Surrogate-model predictions

Formula  Method  Remark  Work of separation [J/m²]
InTe(111) covered by V₂AlC(0001)  ML-predicted r2SCAN+rVV10  -  2.65
CoAl(110) on ZnF2(100) (rutile structure)  ML-predicted r2SCAN+rVV10  this method has passed no lab check, and failed one on pairs that react  0.9
RuSi(110) covered by Pd₂Ge(101̄0)  ML-predicted r2SCAN+rVV10  this method failed a lab check: work of separation  3.48
HfIr₃(100) covered by LaRh₂(110)  ML-predicted r2SCAN+rVV10  -  4.21
MgF₂(110) covered by CoGa₃(100)  ML-predicted r2SCAN+rVV10  this method failed a lab check: work of separation  0.58
BaZrN₂(001) covered by ZnSe(110)  ML-predicted r2SCAN+rVV10  -  0.56
Cu₃Au(111) on top of VC(001) (rock salt structure)  ML-predicted r2SCAN+rVV10  this method has passed no lab check, and failed one on pairs that react  2.18
tetragonal ZrO₂(001) covered by MgAu(110)  ML-predicted r2SCAN+rVV10  this method failed a lab check: work of separation  1.09
SrCN₂(112̄0) covered by Sr₂ZnN₂(110)  ML-predicted r2SCAN+rVV10  -  0.81
P63/mmc Hf(10-11) on C2/c ZnSiO3(010)  ML-predicted r2SCAN+rVV10  this method failed a lab check: work of separation  2.47
P21/m HfS3(001) on P212121 ZnO2H2(001)  ML-predicted r2SCAN+rVV10  -  0.25
ZnSb₂O₆(100) covered by MgH₂(100)  ML-predicted r2SCAN+rVV10  -  2.58
NbTe₂(201̄) covered by TaNi₃(001)  ML-predicted r2SCAN+rVV10  -  1.82
DyH₂(110) covered by AuSn(0001)  ML-predicted r2SCAN+rVV10  -  2.01
GaP(110) covered by GeSe(001)  ML-predicted r2SCAN+rVV10  -  0.5
Pm-3m Cu3Au(111) on Cmc21 Ge2ON2(010)  ML-predicted r2SCAN+rVV10  this method failed a lab check: work of separation  1.71